None of the values below was calculated or measured; each is a machine-learned estimate of what the named method would yield. Some random noise has been added.

For the Ti (hcp)/SiGe(001) heterointerface hosting Hf at an interstitial site (remark: an idealized interface), estimated r2SCAN gives the segregation energy as -3.55 eV.
In the estimated HSE06 description of zinc-blende ZnS in which the V_S defect has captured the C interstitial, the pair stabilization energy (energy saved by combining two neutral defects into a neutral complex) is 4.65 eV.
In estimated r2SCAN+rVV10, the relaxed separation work associated with an interface holding 10.8 B atoms per square nanometre between Mo(110) and CaO(110) (rock salt structure) (remark: this method failed a lab check: a work of adhesion's change between two substrates) is about 2.9 J/m².
In the case of a layer of Ag(001) on a substrate of B-type pentoxide-type Nb2O5(111) with an amount of B equivalent to 0.92 ML sandwiched between them (remark: this method failed a lab check: a work of adhesion's change between two substrates), the relaxed separation work (lower of the values for leaving the impurity on the film or on the substrate) from estimated r2SCAN+rVV10 is 1.29 J/m².
